* Sc2WSe6 [P321], neutral Se vacancy, Se-rich: ML-DFT (r2SCAN) energy of formation 2.01 eV
* GaPSe [Pnma, No. 62], neutral Ga-site vacancy, at the Ga-rich extreme: ML-DFT (r2SCAN) energy of formation 2.63 eV
* KCr(HPO3)2 [Cmc21, No. 36], neutral Cr-site vacancy, at the Cr-rich extreme: ML-r²SCAN+U energy of formation 9.10 eV
* ScIrGa2 [Cmcm, No. 63], neutral Ir-site vacancy, at the Ir-rich extreme: ML-DFT (r2SCAN) energy of formation 2.29 eV
* NdNiO3 [Pnma, No. 62], neutral O-site vacancy, at the O-rich extreme: ML-DFT (r2SCAN) energy of formation 2.40 eV
* Li8Mg3Cu4O9 [Pmm2, No. 25], neutral O-site vacancy, at the O-rich extreme: ML-DFT (r2SCAN) energy of formation 4.97 eV
* PdTc2O8 [P-4, No. 81], neutral O-site vacancy, at the O-rich extreme: ML-DFT (r2SCAN) energy of formation 2.48 eV
* Cs2Ca2US6 [C2/m], neutral S vacancy, S-rich: ML-r²SCAN+rVV10 energy of formation 2.38 eV
* NiCu5Sn4 [R-3m, No. 166], neutral Cu-site vacancy, at the Cu-rich extreme: ML-DFT (r2SCAN) energy of formation 0.15 eV
* YAgSn3 [I4mm, No. 107], neutral Y-site vacancy, at the Y-rich extreme: ML-DFT (r2SCAN) energy of formation 1.86 eV
* HfAsSe [P4mm], neutral Se vacancy, Se-rich: ML-DFT (r2SCAN) energy of formation 3.03 eV
* ZrPdAs [R-3m, No. 166], neutral Zr-site vacancy, at the Zr-rich extreme: ML-DFT (r2SCAN) energy of formation 1.74 eV
* Li8Cu3ZnGe4 [P-43m, No. 215], neutral Zn-site vacancy, at the Zn-rich extreme: ML-DFT (r2SCAN) energy of formation 1.18 eV
* Pd12ZnSb3 [P4/mmm, No. 123], neutral Zn-site vacancy, at the Zn-rich extreme: ML-DFT (r2SCAN) energy of formation 2.19 eV
* MnNi5Se [P4/mmm], neutral Mn vacancy, Mn-rich: ML-DFT (r2SCAN) energy of formation 2.05 eV
* ZnLaON [Pmc21, No. 26], neutral La-site vacancy, at the La-rich extreme: ML-DFT (r2SCAN) energy of formation 8.55 eV
* BiHfVO6 [P21212, No. 18], neutral O-site vacancy, at the O-rich extreme: ML-r²SCAN+U energy of formation 4.17 eV
* Sr4Ni18Sb4O31 [Cmcm, No. 63], neutral O-site vacancy, at the O-rich extreme: ML-DFT (r2SCAN) energy of formation 3.07 eV
* BaY2S4 [Pnma], neutral Y vacancy, Y-rich: ML-r²SCAN+rVV10 energy of formation 9.84 eV
* Zn9Ta16O48 [Fmmm, No. 69], neutral O-site vacancy, at the O-rich extreme: ML-DFT (r2SCAN) energy of formation 4.84 eV
* LaYRh4Sn2 [P-6m2, No. 187], neutral Sn-site vacancy, at the Sn-rich extreme: ML-DFT (r2SCAN) energy of formation 3.03 eV
* Sc3Zr2C4 [C2/m, No. 12], neutral C-site vacancy, at the C-rich extreme: ML-DFT (r2SCAN) energy of formation 1.13 eV
* TbRhPdAu [Pmmm, No. 47], neutral Au-site vacancy, at the Au-rich extreme: ML-DFT (r2SCAN) energy of formation 1.90 eV
* La2GaSb [Cmcm], neutral Ga vacancy, Ga-rich: ML-r²SCAN+rVV10 energy of formation 2.11 eV